Source of all values: a machine-learned model estimating the named method's output, not calculations or measurements. Some random noise has been added.

Within surrogate HSE06, the neutral binding energy (referenced to the two isolated neutral defects, positive if pairing is favoured) for Cr at an interstitial site paired with an extra Zr atom between lattice sites at nearest-neighbour distance in fluorite CeO2 comes to about 0.53 eV.
Applied to the first-neighbour pair formed by substitutional P on the O site and one Li atom in an interstitial position in CeO2 (remark: all defects neutral), surrogate HSE06 gives the pairwise binding energy as 2.81 eV.
We consider an interstitial Cr atom captured by the Ga vacancy in zinc-blende GaP, for which the surrogate HSE06 binding energy (drop in energy from two distant neutral defects to one neutral pair) is about 4.89 eV.
System: a vacancy on the B sublattice next to the Au interstitial in zinc-blende BAs; functional: surrogate HSE06; neutral complex binding energy: 4.63 eV.
With exchange and correlation described by surrogate HSE06, the binding energy (energy released when two neutral defects form a neutral pair) for Mn at a site normally held by Si in the first coordination shell of the Si vacancy in HfSiO4 (I41/amd) is 1.13 eV.
